{"compound": "largely disordered CaMo on HfO2", "method": "ML-r2SCAN meta-GGA", "remark": "a learned potential made the glass", "unrelaxed work of separation [J/m^2]": 3.37}
{"compound": "HfGa on HfO2", "method": "ML-r2SCAN meta-GGA", "remark": "a learned potential made the glass", "unrelaxed work of separation [J/m^2]": 2.48}
{"compound": "Ni3Ta on SiO2", "method": "ML-r2SCAN meta-GGA", "remark": "a learned potential made the glass", "unrelaxed work of separation [J/m^2]": 0.88}
{"compound": "CrBa on amorphous ZrO2", "method": "ML-r2SCAN meta-GGA", "remark": "a learned potential made the glass", "unrelaxed work of separation [J/m^2]": 2.73}
{"compound": "crystalline Ag3Ni on Al2O3", "method": "ML-r2SCAN meta-GGA", "remark": "a learned potential made the glass", "unrelaxed work of separation [J/m^2]": 0.74}
{"compound": "BaPb on Al2O3", "method": "ML-r2SCAN meta-GGA", "remark": "a learned potential made the glass", "unrelaxed work of separation [J/m^2]": 1.55}
{"compound": "CdLu on HfO2, with 2 interfacial O atoms per nm²", "method": "ML-r2SCAN meta-GGA", "remark": "a learned potential made the glass", "unrelaxed work of separation [J/m^2]": 3.78}
{"compound": "Ru3Pb on ZrO2", "method": "ML-r2SCAN meta-GGA", "remark": "a learned potential made the glass", "unrelaxed work of separation [J/m^2]": 0.36}
{"compound": "crystalline W3Ti on HfO2", "method": "ML-r2SCAN meta-GGA", "remark": "a learned potential made the glass", "unrelaxed work of separation [J/m^2]": 3.39}
{"compound": "Ti3Ta on HfO2", "method": "ML-r2SCAN meta-GGA", "remark": "a learned potential made the glass", "unrelaxed work of separation [J/m^2]": 4.05}
{"compound": "Pd3Mn on amorphous Al2O3 with 2 O/nm² between them", "method": "ML-r2SCAN meta-GGA", "remark": "a learned potential made the glass", "unrelaxed work of separation [J/m^2]": 1.73}
{"compound": "crystalline Pt3Nb on amorphous ZrO2", "method": "ML-r2SCAN meta-GGA", "remark": "a learned potential made the glass", "unrelaxed work of separation [J/m^2]": 3.10}